Values estimated by a neural network.

compound  space group  theory  elastic stiffness constant C33 [GPa]
tetragonal Rh₄CuZn₃  I4/mmm  ML-r²SCAN  244
hexagonal BiInO₂  P6₃/mmc  ML-r²SCAN  319